Estimated by a model fitted to DFT

Task: estimate the ML-r²SCAN+rVV10 result for NbSi2(10-10) on top of Yb(111).
Answer: ideal work of separation 2.63 J/m^2

Q: What does ML-r²SCAN+rVV10 give for CdSnAs2(101) on top of PbSe(110)?
A: The ideal work of separation is 0.62 J/m^2.

Q: What does ML-r²SCAN+rVV10 give for Sc(0001) on rock salt-type CaO(110) (remark: this method failed a lab check: a work of adhesion's change between two substrates)?
A: The ideal work of separation is 1.86 J/m^2.

Task: estimate the ML-r²SCAN+rVV10 result for PtTe(0001) on top of NbBO4(110) (remark: this method failed a lab check: work of separation).
Answer: ideal work of separation 0.26 J/m^2

Q: What does ML-r²SCAN+rVV10 give for ZrTe3(001) on top of HfTe3(001)?
A: The ideal work of separation is 0.36 J/m^2.

Task: estimate the ML-r²SCAN+rVV10 result for P63/mmc LiO(10-12) on P3121 Te(10-10).
Answer: ideal work of separation 0.55 J/m^2

Task: estimate the ML-r²SCAN+rVV10 result for ZrMo2(110) on top of LaRh2(110).
Answer: ideal work of separation 4.95 J/m^2

Task: estimate the ML-r²SCAN+rVV10 result for I4/mmm In(101) on P63/mmc K3Sb(10-10) (remark: this method failed a lab check: work of separation).
Answer: ideal work of separation 0.7 J/m^2

Q: What does ML-r²SCAN+rVV10 give for CoF2(100) on top of Si2N2O(100)?
A: The ideal work of separation is 2.53 J/m^2.

Task: estimate the ML-r²SCAN+rVV10 result for Cu(100) on top of Zr3O(10-11).
Answer: ideal work of separation 3.27 J/m^2

Q: What does ML-r²SCAN+rVV10 give for R-3m NaRhO2(10-14) on I4/mmm BaO2(001)?
A: The ideal work of separation is 0.76 J/m^2.

Q: What does ML-r²SCAN+rVV10 give for BiAlO3(11-20) on top of MnS(100)?
A: The ideal work of separation is 1.27 J/m^2.

Task: estimate the ML-r²SCAN+rVV10 result for Yb(100) on top of Si(100) (remark: this method failed a lab check: work of separation).
Answer: ideal work of separation 3.44 J/m^2

Q: What does ML-r²SCAN+rVV10 give for P63/mmc MnAs(10-10) on Pm-3m TbHg(100)?
A: The ideal work of separation is 2.88 J/m^2.

Task: estimate the ML-r²SCAN+rVV10 result for Pd7Se4(100) on top of AlGaN2(100) [wurtzite (11-20)] (remark: this method failed a lab check: work of separation).
Answer: ideal work of separation 1.7 J/m^2

Task: estimate the ML-r²SCAN+rVV10 result for HfSi2(021) on top of perovskite CaSnO3(001) (remark: this method failed a lab check: work of separation).
Answer: ideal work of separation 1.98 J/m^2

Q: What does ML-r²SCAN+rVV10 give for Pm-3n Cr3Si(111) on I41/amd Sn(110)?
A: The ideal work of separation is 2.96 J/m^2.

Task: estimate the ML-r²SCAN+rVV10 result for CuPN2(100) on top of CaMg2As2(0001).
Answer: ideal work of separation 2.43 J/m^2

Task: estimate the ML-r²SCAN+rVV10 result for Pbam Ru5Si3(100) on P4/nmm ZrSiSe(001).
Answer: ideal work of separation 1.55 J/m^2

Q: What does ML-r²SCAN+rVV10 give for Cmcm Nb2B3(010) on Cmcm CaTi2O4(010)?
A: The ideal work of separation is 3.79 J/m^2.

Q: What does ML-r²SCAN+rVV10 give for MgB2(0001) on top of c-BN(111)B (remark: this method failed a lab check: work of separation)?
A: The ideal work of separation is 4.26 J/m^2.

Task: estimate the ML-r²SCAN+rVV10 result for Tl(0001) on top of BaSiF6(11-20) (remark: this method failed a lab check: work of separation).
Answer: ideal work of separation 0.29 J/m^2

Q: What does ML-r²SCAN+rVV10 give for Ni3S2(10-11) on top of Hf3Al3C5(0001)?
A: The ideal work of separation is 2.49 J/m^2.

Q: What does ML-r²SCAN+rVV10 give for WN(10-10) on top of Ni3P(100)?
A: The ideal work of separation is 2.12 J/m^2.